## a-Mg0.9Ti0.1O1.1 on a 4H-SiC substrate
ML-r²SCAN with hybrid band edges results
remark: a learned potential made the glass; this method failed a lab check
electron barrier: 0.1 eV

## monoclinic barium thulium iron oxide BaTmFe4O7 [P2_1], neutral Ba vacancy, Ba-rich
ML-r2SCAN results
formation energy: 5.0 eV

## amorphous GaYO3 on GaN
ML-r²SCAN with hybrid band edges results
remark: a learned potential made the glass; this method failed a lab check
electron barrier: 1.0 eV

## triclinic silver triflate (AgCSO3F3) [P-1]
ML-r²SCAN+rVV10 results
electron effective mass: 0.9 m_e

## a-Ti26Bi9Hf7Se58 (at.%)
ML-r²SCAN with HSE06's shift results
remark: a learned potential made the glass; this method failed a lab check
predicted Tauc gap: 1.8 eV

## tetragonal MnPd(001) deposited on rhombohedral KLaO2(10-14)
ML-r²SCAN+rVV10 with HSE06 band edges results
remark: this method failed a lab check
electron barrier: 1.8 eV

## cubic ruthenium diselenide
ML-HSE06 results
electronic permittivity: 13

## Pm-3m LaB6(111) on F-43m GaSb(111)B, fit 4
ML-r²SCAN+rVV10 results
remark: this method failed a lab check
work of separation: 1.0 J/m²

## Mg3Se2S [C2]
ML-r²SCAN and r²SCAN+rVV10 results
static dielectric constant: 7

## As9Se7 [P1]
ML-r2SCAN results
electronic permittivity by r2SCAN: 7.3

## tetragonal intermetallic Zr5GaBi [I4/mmm]
ML-r²SCAN+rVV10 results
mean linear thermal expansion at 300 K: 9 ppm/K

## rhombohedral Ac10Ge5Te3Se2 [R-3m]
ML-r2SCAN results
resistivity at 300 K: 68 μΩ cm